Estimated by a model fitted to DFT

At the ML-HSE06 level, Ta on Hf's site next to interstitial Co in monoclinic HfO2 in P21/c shows a pairing energy (isolated defects minus complex) for Ta<sub>Hf</sub><sup>0</sup> + Co<sub>i</sub><sup>-</sup> ⇌ (Ta<sub>Hf</sub>-Co<sub>i</sub>)<sup>-</sup> of 0.55 eV.